# Neural-network predictions

- LAO (Pm-3m), (110) facet: an ML model of the study of adsorption in HSE06+D4 (starting from r²SCAN's structures) adsorption energy E_ads of NH3 calculated using HSE06 with the D4 dispersion correction -1.19 eV